crystal  symmetry  system  method  remark  result
Ta5B6 on InGaAs2(001)  -  -  ML-r2SCAN with HSE06 band edges  this method failed a lab check  electron barrier 0.0 eV
Y2C5N9  C2/m  -  ML-r2SCAN+rVV10  -  predicted band gap 0.7 eV
perovskite YScO3(100)/cubic Cs2TeCl6(100) interface  -  -  ML-r2SCAN+rVV10 with HSE06 band edges  -  valence offset (film less substrate) 0.0 eV
Li2CdSiTe4  I-4  -  ML-HSE06+D3  -  predicted band gap 2.5 eV
As7Nb10(10-11) slab  P-31m, #162  -  ML-r2SCAN  -  work function 3.9 eV
Co3In2Ta  Cmmm, #65  -  ML-r2SCAN  -  plasma frequency 2.6 eV
Ge53S47 glass  -  -  ML-HSE06  a learned potential made the glass  predicted gap without tail states 1.9 eV
Hf3Te4  C2/m  Te migration by the vacancy mechanism, path: the easiest  ML-r2SCAN+rVV10 on a learned potential's paths  -  migration barrier 1.7 eV
Be3Cl12GeNa2Pb  Imma, #74  -  ML-r2SCAN+rVV10  -  hole mass 4 m_e
CuMn3  Pnma, #62  -  ML-r2SCAN, quasi-harmonic to first order  -  mean linear thermal expansion at 300 K by r2SCAN 17 10⁻⁶/K
Ru3Ni/amorphous ZrO2  -  -  ML-r2SCAN  a learned potential made the glass  unrelaxed work of separation 2.1 J/m²
bcc Mo(111)/cubic CoCr2O4(111)  -  -  ML-r2SCAN+rVV10 with HSE06 band edges  this method failed a lab check  electron barrier 1.8 eV
As4Cu6Hg3S12  R3, #146  -  ML-r2SCAN  -  energy of formation -0.3 eV/atom
Fm-3m KBr(100) on P63mc AlN(10-10)  -  -  ML-r2SCAN+rVV10  this method failed a lab check  work of separation 0.6 J/m²
CdGeMg2Te4  I-42m, #121  -  ML-r2SCAN+rVV10  -  hole mass 0.7 m_e
Ga4Mn7Zn(0 1 0) slab  Amm2, #38  -  ML-r2SCAN  -  work function 4.4 eV
Cu5Ga2Al3O10  C2/m  (10-1) surface, from the bulk band edges  ML-HSE06  -  ionization energy 5.6 eV
As16Ge8Sb12Te30S34 glass  -  -  ML-HSE06  a learned potential made the glass  predicted gap without tail states 1.8 eV
Mg6Ag16Si7  Fm-3m  (100) surface  an ML model of the study of adsorption in HSE06 (starting from r2SCAN's structures)  -  adsorption energy of CO by HSE06 -0.5 eV
Hf2ON2  I4/mmm  Dy on Hf's site  ML-HSE06  further charges may be stable; 4f levels left out  transition level above valence band (0/-1) 0.1 eV
amorphous Hf64Ba20Zr16 oxide  -  -  ML-r2SCAN+rVV10  a learned potential made the glass  density 7.7 g/cm³
tetragonal Ba2ZrO4(001)/pyrochlore Gd2Sn2O7(110) interface  -  -  ML-r2SCAN+rVV10  this method failed a lab check  work of separation 1.1 J/m²
Mg2O15Ti5Zn3  Cc, #9  -  ML-r2SCAN+U  -  shear modulus 69 GPa
GeN3V4  P4/ncc, #130  -  ML-r2SCAN  without LO-TO splitting  top optical phonon 657 cm-1